Estimates, from a fitted model

Each compound, then its ML-estimated thermal conductivity κ [W/(m K)]
Zn2(RhO3)(OH): 3.87
Cu₂TeSe₃: 4.25
InLaTe₃: 0.66
GdKGeO₄ [P31c]: 2.54
CsTl₂Br₃ [R-3]: 0.292
Rb₃Rh₂F₉: 1.47
EuCdSbSe₄: 0.73
Ca₄GdO₁₀Yb₃: 2.64